Machine-learning estimates, not calculations

- 4H-SiC, P-for-C substitution neighboring a Mg-for-C substitution (PC–MgC): ML-HSE06 binding energy (positive if they attract) (Fermi level at mid-gap) 0.51 eV
- hafnon (HfSiO₄), Sr-for-Si substitution neighboring a Lu-for-Hf substitution (SrSi–LuHf): estimated HSE06 binding energy (positive if they attract) (Lu_Hf(-1) + Sr_Si(-1) → Lu_Hf–Sr_Si(-2)) -0.08 eV
- monoclinic ZrO₂ (space group P2₁/c, #14), La-for-Zr substitution neighboring an In-for-Zr substitution (LaZr–InZr): ML-predicted HSE06 binding energy (positive if they attract) (In_Zr(0) + La_Zr(0) → In_Zr–La_Zr(0)) 1.27 eV
- monoclinic Ga₂O₃, vanadium at an interstitial site neighboring Fe at an interstitial site: surrogate HSE06 binding energy (positive if they attract) (Fe_i(+2) + vanadium_i(+2) → Fe_i–vanadium_i(+4)) -1.01 eV
- monoclinic HfO2 (space group P21/c), Nb on Hf's site next to P on Hf's site: ML-HSE06 binding energy (positive if they attract) (Nb_Hf(0) + P_Hf(0) → Nb_Hf–P_Hf(0)) 0.43 eV
- 2H-WS2 (space group P63/mmc), Si on W's site next to Ta on W's site: surrogate HSE06 binding energy (positive if they attract) (Si_W(-1) + Ta_W(-1) → Si_W–Ta_W(-2)) -0.47 eV
- zinc-blende ZnTe, O–vacancy pair moving on the Te sublattice, +2 charge state: ML-predicted HSE06 migration barrier 1.54 eV
- zinc-blende BAs, Hf interstitial migration, +3 charge state: ML-predicted HSE06 migration barrier 2.34 eV